{"compound": "La2Zr2In", "space_group": "R-3m, #166", "method": "ML-r2SCAN meta-GGA", "universal anisotropy index A^U": 1.13}
{"compound": "CeGdTeSe", "space_group": "Fm-3m, #225", "method": "ML-r2SCAN+rVV10", "universal anisotropy index A^U": 3.0}
{"compound": "BaVRuP2", "space_group": "I-4m2, #119", "method": "ML-r2SCAN meta-GGA", "universal anisotropy index A^U": 0.59}
{"compound": "La2TiBr8", "space_group": "C2/c, #15", "method": "ML-r2SCAN+U+rVV10", "universal anisotropy index A^U": 2.31}
{"compound": "Ca2InAl", "space_group": "Cmcm, #63", "method": "ML-r2SCAN meta-GGA", "universal anisotropy index A^U": 0.56}
{"compound": "KScMnCuF8", "space_group": "P21/c, #14", "method": "ML-r2SCAN+U", "universal anisotropy index A^U": 0.86}
{"compound": "La4PdOS6", "space_group": "Cm, #8", "method": "ML-r2SCAN meta-GGA", "universal anisotropy index A^U": 1.02}
{"compound": "Y6In3CuGePd4Au3", "space_group": "R-3m, #166", "method": "ML-r2SCAN meta-GGA", "universal anisotropy index A^U": 0.272}